| compound | method | remark | electron barrier height [eV] |
|---|---|---|---|
| TiOs on 6H-SiC(0001) | ML-r2SCAN with HSE06 band edges | this method failed a lab check | 0.93 |
| O-terminated diamond(111) with an Yb overlayer | ML-r2SCAN with HSE06 band edges | this method failed a lab check | 4.32 |
| Ge(110) with a PtGe overlayer | ML-r2SCAN with HSE06 band edges | this method failed a lab check | 0.69 |
| RhBi on AlGaN2(0001) | ML-r2SCAN with HSE06 band edges | this method failed a lab check | 1.23 |
| Pt3Te4 on c-BN(110) | ML-r2SCAN with HSE06 band edges | this method failed a lab check | 2.67 |
| GaN(10-10) with a NbCrN overlayer | ML-r2SCAN with HSE06 band edges | this method failed a lab check | 0.81 |
| α-Ga2O3(0001) with a ScIn3 overlayer | ML-r2SCAN with HSE06 band edges | this method failed a lab check | 0.21 |
| Y5Ge3 on GaSb(110) | ML-r2SCAN with HSE06 band edges | this method failed a lab check | 0.24 |
| β-Ga2O3(100) with a RhGe overlayer | ML-r2SCAN with HSE06 band edges | this method failed a lab check | 0.58 |
| SiGe(100) with a HfSn overlayer | ML-r2SCAN with HSE06 band edges | this method failed a lab check | 0.53 |
| ZnO(0001) with a V2C overlayer | ML-r2SCAN with HSE06 band edges | this method failed a lab check | -0.51 |
| InAs(110) with a Hf2Ga3 overlayer | ML-r2SCAN with HSE06 band edges | this method failed a lab check | -0.48 |
| GaN(10-10) with a PtIn2 overlayer | ML-r2SCAN with HSE06 band edges | this method failed a lab check | 1.42 |
| ZnTe(001) with a Ca5Ge3 overlayer | ML-r2SCAN with HSE06 band edges | this method failed a lab check | 0.69 |
| Sc3RuC4 on GaN(0001) | ML-r2SCAN with HSE06 band edges | this method failed a lab check | 0.85 |
| LaNi3 on AlGaSb2(001) | ML-r2SCAN with HSE06 band edges | this method failed a lab check | 0.11 |
| O-terminated diamond(100) with a ZrRu overlayer | ML-r2SCAN with HSE06 band edges | this method failed a lab check | 3.83 |
| Hf2Cu on F-terminated diamond(110) | ML-r2SCAN with HSE06 band edges | this method failed a lab check | 0.91 |
| Ge(100) with a TiRe overlayer | ML-r2SCAN with HSE06 band edges | this method failed a lab check | 0.46 |
| 6H-SiC(000-1) with a ScAl3 overlayer | ML-r2SCAN with HSE06 band edges | this method failed a lab check | 1.94 |
| BeCu on H-terminated diamond(001) | ML-r2SCAN with HSE06 band edges | this method failed a lab check | 4.91 |
| Si(110) with a WIr overlayer, with Mo segregation | ML-r2SCAN with HSE06 band edges | this method failed a lab check | 0.61 |
| 3C-SiC(110) with a CoSn2 overlayer | ML-r2SCAN with HSE06 band edges | this method failed a lab check | 0.64 |
| 3C-SiC(100) with an IrSi overlayer | ML-r2SCAN with HSE06 band edges | this method failed a lab check | 0.62 |